Ca0.5Pb0.5Zr0.5Hf0.5O3/KTaO3 on PbHfO3(001) by an ML model of a dielectric-dependent hybrid + SOC (remark: this method failed a lab check) → valence band lineup (Ca0.5Pb0.5Zr0.5Hf0.5O3 measured from KTaO3) 0.80 eV